Machine-learning estimates, not calculations

HfZrO4 [Pc], extra Cu atom between lattice sites next to an empty O lattice site, an ordered alloy / ML-HSE06 / neutral complex dissociation energy 1.53 eV
wurtzite AlN [P63mc], As_Al substitutional defect next to the N_Al substitutional defect / surrogate HSE06 / binding energy with the Fermi level at mid-gap 1.88 eV
4H-SiC, complex of the Ti_Si substitutional defect and Cl substituting for C at nearest-neighbour separation / surrogate HSE06 / binding energy of the complex formed via Cl_C(+2) + Ti_Si(0) → Cl_C–Ti_Si(+2) 1.46 eV
β-Ga2O3, In_Ga substitutional defect with Zn occupying one Ga site as its nearest neighbour / ML-predicted HSE06 (remark: shallow levels aren't counted) / transition level below conduction band (+1/0) 3.53 eV
α-quartz SiO2, Ca replacing a Si atom paired with Ga replacing a Si atom / estimated HSE06 / binding energy evaluated at the conduction band's bottom -1.95 eV
zinc-blende AlAs, H atom at an interstitial site beside a vacant As site / estimated HSE06 / binding energy at E_F = mid-gap 1.91 eV
rutile GeO2, Sb on Ge's site next to interstitial Li / estimated HSE06 (remark: shallow levels aren't counted) / ε(+2/0) measured down from the conduction band edge 0.09 eV
GaP [F-43m], interstitial W in the +3 charge state, zinc-blende / ML-estimated HSE06 / migration energy 1.78 eV
monoclinic HfO2, Mn_Hf-Sr_Hf complex / estimated HSE06 / neutral complex dissociation energy 1.06 eV
theta-Al2O3 [C2/m], B-on-Al substitution and F at a site normally held by O side by side / ML-predicted HSE06 / binding energy, neutral complex from neutral partners 0.84 eV
cubic BN, Si on the N site next to Ti substituting for B / surrogate HSE06 / binding energy of the pair in charge state -1 0.38 eV
Ge-I, interstitial cobalt beside gallium on the germanium site / ML-HSE06 / binding energy with the Fermi level at the conduction band's bottom 0.42 eV